Machine-learning estimates, not calculations

surrogate r2SCAN+rVV10 predicts that the Hf5Ge3(10-10)/cubic ZnS(110) interface (remark: this method failed a lab check: work of separation) has a work of separation of 2.4 J/m². surrogate r2SCAN+rVV10 predicts that the Sr2B2O5(001)/AlP(110) interface has a work of separation of 1.7 J/m².